Rough figures, taken from calculations and perturbed at random.

The short answer is that the approximate r²SCAN E_f^vac for W-vacancy-assisted migration of W-site Si in bcc W (Im3̄m, #229) is 4.04 eV.
With approximate r²SCAN, the lowest energy found at a separation of 3.83 Å relative to the nearest-neighbor pair (charge state +3) for a complex of a missing O atom and Ti on the In site in bixbyite In₂O₃ (Ia3̄, #206) is 0.39 eV.
Our approximate HSE estimate of the migration barrier in all three dimensions for Ag diffusing interstitially in anatase TiO₂ (I4₁/amd, #141, 2+ charge state, unpaired electrons: 1) is 0.89 eV.
Estimated conduction band lineup (In₀.₀₆₂₅Al₀.₅₆₂₅Ga₀.₃₇₅N measured from GaN) for the GaN/In₀.₀₆₂₅Al₀.₅₆₂₅Ga₀.₃₇₅N heterojunction on a (101̄0) GaN substrate (approximate HSE06 + spin-orbit coupling): 0.44 eV.
Estimated energy of segregation to the interface from within In₀.₂₅Ga₀.₇₅N for interstitial H at the In₀.₂₅Ga₀.₇₅N/GaN(0001) interface (2D concentration of 0.95×10¹⁴ atoms per cm²) (approximate r²SCAN): -0.08 eV.
[approximate HSE06 (Ansatz, on a learned potential's structure, coarse mesh)] The energy of segregation per defect for a Σ5(210) grain boundary in Mo with O in hole 1 and S in hole 2 and its roomy atom taken out, in a 2-fold cell is -2.10 eV.
Note on Rh-vacancy-assisted migration of Rh-site Pt in fcc Rh (Fm3̄m, #225): E_f^vac with approximate r²SCAN is about 2.08 eV.
